Properties predicted by machine learning.

formula; space group; case; functional; remark; result
monoclinic CrFO4Sm; C2/m; -; ML-r2SCAN+U; -; rigidity modulus 23.7 GPa
amorphous Ni-Ta-W (33 at.% Ta and 3 at.% W, balance Ni); -; -; ML-DFT-r2SCAN; "a learned potential made the glass; the modulus is about 15% above a fully relaxed glass's"; E 151 GPa
monoclinic BaGeO8P2; C2/c; -; ML-DFT-r2SCAN; -; valence-band hole effective mass 2.91 m_e
Sc3YO6; Ia-3; neutral O vacancy, O-rich; ML-DFT-r2SCAN; -; defect formation enthalpy ΔHf 6.91 eV
amorphous Si77B23 oxynitride with 6% N; -; -; ML-r2SCAN with HSE06's shift; "a learned potential made the glass; this method failed a lab check"; predicted optical band gap (Tauc) 7.02 eV
BeO(11−20)–Pb(111) interface; -; -; ML-r2SCAN+rVV10 with HSE06 band edges; -; φBn 4.61 eV
orthorhombic In2LaSb2; Cmcm; -; ML-PBEsol+SOC; -; electrical resistivity at 300 K 38.4 μΩ·cm
Ta6AlSb; Pm-3; (100) surface; ML-DFT-r2SCAN; -; electron work function 4.06 eV